ML estimates (not simulated directly).

[ML-r²SCAN] Ni5Co2La4 (space group P2/m): reflectance (550 nm) = 56.1 %
[ML-r²SCAN] GaPd2La (space group P4/mmm): reflectance (550 nm) = 51.1 %
[ML-r²SCAN] NbPd9Cu2 (space group P4/mmm): reflectance (550 nm) = 64.5 %
[ML-r²SCAN] AlGa2La8 (space group Cmcm): reflectance (550 nm) = 66.2 %
[ML-r²SCAN] Sc3GaPd12 (space group P4/mmm): reflectance (550 nm) = 59.5 %
[ML-r²SCAN] BiAg3Cd3Ca (space group R3m): reflectance (550 nm) = 66.5 %
[ML-r²SCAN] MoPt (space group Cmmm): reflectance (550 nm) = 62.4 %
[ML-r²SCAN] BaPd2Zr2 (space group P4/nmm): reflectance (550 nm) = 49.4 %
[ML-r²SCAN] Zr4Sc3MoN5 (space group P4mm): reflectance (550 nm) = 40.0 %
[ML-r²SCAN] Ca2AgGa (space group Fm-3m): reflectance (550 nm) = 41.8 %
[ML-r²SCAN] ordered Hf0.75Ti0.25V2 (space group R3m): reflectance (550 nm) = 62.8 %
[ML-r²SCAN] Zn3MoLi4 (space group P4/mmm): reflectance (550 nm) = 61.1 %